# Surrogate-model predictions for known or invented materials

ML-r²SCAN+rVV10 run on amorphous Ta0.59Bi0.21Nb0.1Ti0.1O2.24 (remark: a learned potential made the glass) finished: density = 7.27 g/cm³
ML-r²SCAN run on amorphous Fe0.6In0.32Ti0.03B0.05 (remark: a learned potential made the glass) finished: density = 7.67 g/cm³
ML-r²SCAN+rVV10 run on amorphous Si59B25Nb9P7 oxide (remark: a learned potential made the glass) finished: density = 2.37 g/cm³
ML-r²SCAN+rVV10 run on amorphous Zn0.56Si0.22W0.16Ge0.06O1.6 (remark: a learned potential made the glass) finished: density = 5.00 g/cm³
ML-r²SCAN+rVV10 run on amorphous Si74Mg22Hf4 oxynitride with 30% N (remark: a learned potential made the glass) finished: density = 3.03 g/cm³
ML-r²SCAN+rVV10 run on amorphous As20Ge28Se43Te9 (remark: a learned potential made the glass) finished: density = 4.60 g/cm³
ML-r²SCAN+rVV10 run on amorphous Zn0.78Sn0.15Hf0.07O1.22 (remark: a learned potential made the glass) finished: density = 6.23 g/cm³
ML-r²SCAN+rVV10 run on amorphous Si0.76Al0.14B0.1O1.88 (remark: a learned potential made the glass) finished: density = 2.23 g/cm³
ML-r²SCAN+rVV10 run on amorphous SiBZrOxNy (Si:B:Zr = 67:27:6, O:N = 83:17) (remark: a learned potential made the glass) finished: density = 2.42 g/cm³
ML-r²SCAN+rVV10 run on amorphous HfPZrYOxNy (Hf:P:Zr:Y = 53:26:15:6, O:N = 54:46) (remark: a learned potential made the glass) finished: density = 7.24 g/cm³
ML-r²SCAN run on amorphous W0.82B0.18 (remark: a learned potential made the glass) finished: density = 16.65 g/cm³
ML-r²SCAN+rVV10 run on amorphous Ge21Se3S29Te47 (remark: a learned potential made the glass) finished: density = 4.47 g/cm³
ML-r²SCAN+rVV10 run on amorphous Sr0.75Si0.19W0.06O1.31 (remark: a learned potential made the glass) finished: density = 4.48 g/cm³
ML-r²SCAN+rVV10 run on amorphous Sn73Ir27 oxide (remark: a learned potential made the glass) finished: density = 6.94 g/cm³
ML-r²SCAN+rVV10 run on amorphous GeCaOxNy (Ge:Ca = 86:14, O:N = 75:25) (remark: a learned potential made the glass) finished: density = 4.28 g/cm³
ML-r²SCAN run on amorphous W0.45Ta0.18Si0.37 (remark: a learned potential made the glass) finished: density = 13.62 g/cm³
ML-r²SCAN+rVV10 run on amorphous As0.34Sb0.21Se0.45 (remark: a learned potential made the glass) finished: density = 4.92 g/cm³
ML-r²SCAN+rVV10 run on amorphous Ga0.05Ge0.2Te0.75 (remark: a learned potential made the glass) finished: density = 5.42 g/cm³
ML-r²SCAN+rVV10 run on amorphous N34Na27Ni22Mg17 oxide (remark: a learned potential made the glass) finished: density = 3.50 g/cm³
ML-r²SCAN+rVV10 run on amorphous In0.11Ge0.54Te0.2Se0.15 (remark: a learned potential made the glass) finished: density = 5.43 g/cm³
ML-r²SCAN+rVV10 run on amorphous Si0.94Sr0.06O1.94 (remark: a learned potential made the glass) finished: density = 2.38 g/cm³
ML-r²SCAN+rVV10 run on amorphous Si71Mo29 oxynitride with 23% N (remark: a learned potential made the glass) finished: density = 3.31 g/cm³
ML-r²SCAN+rVV10 run on amorphous In0.55W0.14Te0.17Se0.14 (remark: a learned potential made the glass) finished: density = 7.28 g/cm³
ML-r²SCAN run on amorphous Ta0.68Hf0.14Si0.18 (remark: a learned potential made the glass) finished: density = 14.27 g/cm³